crystal	symmetry	method	shear modulus [GPa]
Sc<sub>36</sub>Al<sub>13</sub>In<sub>5</sub>	C2/m, #12	ML-r2SCAN	47
Ga<sub>3</sub>Si<sub>3</sub>Sn<sub>7</sub>	P3m1, #156	ML-r2SCAN	28